Crystal, Symmetry, Case, Method, Remark, Result
Ca2CrMo, "Fd-3m, #227", (211)-oriented surface, ML-r²SCAN, -, work function 2.84 eV
Ba2Al2Te5, "Aea2, #41", (111)-oriented surface, ML-r²SCAN, -, ionisation energy 5.00 eV
"InxGa1−xP (x = 0.8125)/In0.125Al0.375Ga0.5As0.75Sb0.25 heterojunction, pseudomorphic on In0.125Ga0.875As(001)", -, -, ML-HSE06 + SOC, this method failed a lab check, VBO (first layer relative to the second layer) -0.61 eV
monolayer SnSe on Re(0001), -, -, ML-r2SCAN+rVV10 with HSE06 band edges, this method failed a lab check, n-type Schottky barrier 0.73 eV
ZnInGa6, Pmm2, -, ML-r²SCAN, without LO-TO splitting, highest optical phonon frequency at Γ 204 cm^-1
RbBaNbO4, "P2_1/c, #14", "neutral missing O atom (VO), O-rich", ML-r²SCAN, -, defect formation enthalpy ΔHf 5.79 eV
Li5TiAs3, C2/c, (11-1) surface, ML-r²SCAN, -, ionisation energy 3.85 eV
LiSr3Be3(BO3)3F4, "R3m, #160", -, ML-r²SCAN, -, static k value 7.8
BiMoO4F, "C2/m, #12", -, ML-r²SCAN, -, static k value 17.1
SrHfMoN4, "P2_1/m, #11", -, ML-r²SCAN, -, electron effective mass m* 1.26 m0
"a-SiO2–ZnO–SnO2 (65 mol% SiO2, 26 mol% ZnO, 9 mol% SnO2)", -, -, ML-r2SCAN+rVV10, a learned potential made the glass, Young's modulus E 67 GPa
Zr4Co4Si7, "I4/mmm, #139", (101)-oriented surface, ML-RPBE, -, hydrogen adsorption energy calculated with the RPBE functional -0.88 eV
Pb (111)–InTaO4 (010) (wolframite structure) interface, -, -, ML-r2SCAN+rVV10, this method failed a lab check, interface separation energy 0.68 J/m2
Cu2CdSiTe3S, "Cm, #8", -, ML-r2SCANh, -, estimated energy band gap 1.36 eV
Cr2Bi2S3O3, "P2_1, #4", -, ML-r2SCAN+D4, -, static k value 36.8
"KTaxNb1−xO3 (x = 0.75)/Y0.5Bi0.5Al0.25Sc0.75O3 heterojunction, pseudomorphic on GdScO3(001)", -, -, an ML model of a dielectric-dependent hybrid + SOC, this method failed a lab check, CBO (second layer relative to the first layer) 1.63 eV